ZnSnSb2(101) grown on SnO2(100); ML-r2SCAN+rVV10 with HSE06 band edges; band offset VBM(film) − VBM(substrate): 3.47 eV